Approximate values from a learned model for materials that may not exist (not calculations)

| Formula | Symmetry | Theory | Surface energy [J/m2] |
|---|---|---|---|
| CuRhNb$_2$(110) slab | Fm$\bar{3}$m | ML-DFT-r2SCAN | 1.9 |
| TaGa(102) slab | P4/mmm | ML-r2SCAN+rVV10 | 2.1 |